Properties predicted by machine learning

Task: estimate the ML-r2SCAN meta-GGA result for ZrNi5Pt6 (Cmmm).
Answer: ωp 4.53 eV

Q: What does ML-r²SCAN+rVV10 with HSE06 band edges give for Pm-3m PrHg(110) on Fddd RuGa2(010) (remark: this method failed a lab check; 4f levels left out)?
A: The n-type Schottky barrier is 0.79 eV.

Q: What does ML-r2SCAN meta-GGA give for Bi2Mo2O9 (Pbcn)?
A: The conduction-band effective mass is 2.01 m₀.

Task: estimate the ML-HSE06 hybrid DFT result for FrLi(NH2)2 (P21/c).
Answer: ion-clamped dielectric constant 2.89

Q: What does ML-r2SCAN meta-GGA give for the (001) surface of BaInCo9Ge3Sb6 (Fmmm)?
A: The specific surface energy is 0.51 J m-2.

Q: What does ML-r²SCAN and r²SCAN+rVV10 give for ScPS4 (P-1)?
A: The ion-clamped dielectric constant is 5.38.

Q: What does ML-HSE06 hybrid DFT give for LiBiTeSe (P4/mmm)?
A: The predicted band gap is 0.60 eV.

Q: What does ML-r²SCAN+rVV10 give for Tl2SrGeTe4 (I-42m)?
A: The conduction-band effective mass is 0.37 m₀.